Surrogate-model predictions

Q: What does ML-estimated r2SCAN give for interstitial Pd (Pd_{i}) diffusion in bixbyite yttrium(III) oxide in Ia-3 (q=+4)?
A: The migration barrier is 1.95 eV.

Q: What does ML-estimated r2SCAN give for Ru migration by the interstitial mechanism in HfO2 in P21/c (monoclinic, charge 0)?
A: The migration barrier is 2.67 eV.

Task: estimate the ML-HSE06 result for interstitial As (As_{i}) diffusion in rutile stannic oxide in P42/mnm (q=+1).
Answer: migration barrier 0.9 eV

Q: What does surrogate HSE06 give for interstitial Ti (Ti_{i}) diffusion in rock-salt magnesia in Fm-3m (q=+3)?
A: The migration barrier is 1.76 eV.

Task: estimate the ML-estimated HSE06 result for interstitial S (S_{i}) diffusion in wurtzite beryllia in P63mc (q=+2).
Answer: migration barrier 1.37 eV

Q: What does estimated r2SCAN give for C migration by the vacancy mechanism in Si3N4 in P63/m (β-phase, on N's site, paired with a vacancy of N, charge +2)?
A: The migration barrier is 4.08 eV.

Task: estimate the ML-predicted HSE06 result for interstitial Ti (Ti_{i}) diffusion in 3C-carborundum in F-43m (q=+2).
Answer: migration barrier 2.5 eV

Task: estimate the surrogate HSE06 result for interstitial Sb (Sb_{i}) diffusion in diamond-cubic elemental silicon in Fd-3m (q=0).
Answer: migration barrier 0.8 eV

Q: What does surrogate r2SCAN give for Be migration by the vacancy mechanism in CdTe in F-43m (zinc-blende, on Cd's site, paired with a vacancy of Cd, charge -2)?
A: The migration barrier is 1.59 eV.

Task: estimate the estimated r2SCAN result for diffusion of the Sc_{Co}-V_{Co} complex in fluorite-type cobalt disilicide in Fm-3m.
Answer: migration barrier 2.77 eV

Task: estimate the ML-predicted r2SCAN result for interstitial Ge (Ge_{i}) diffusion in zinc-blende indium(III) phosphide in F-43m (q=+1).
Answer: migration barrier 1.03 eV

Q: What does ML-r2SCAN give for interstitial Ru (Ru_{i}) diffusion in orthorhombic disilicon dinitride oxide in Cmc21 (q=+1)?
A: The migration barrier is 0.59 eV.

Task: estimate the estimated r2SCAN result for interstitial Ge (Ge_{i}) diffusion in zinc-blende ZnS in F-43m (q=0).
Answer: migration barrier 0.79 eV

Task: estimate the surrogate r2SCAN result for interstitial Fe (Fe_{i}) diffusion in zircon-type ZrSiO4 in I41/amd (q=+1).
Answer: migration barrier 0.44 eV

Q: What does ML-estimated r2SCAN give for diffusion of the Fe_{Zn}-V_{Zn} complex in wurtzite zinc(II) oxide in P63mc (q=-3)?
A: The migration barrier is 0.97 eV.

Q: What does ML-estimated r2SCAN give for interstitial Br (Br_{i}) diffusion in rutile titania in P42/mnm (q=+3)?
A: The migration barrier is 1.18 eV.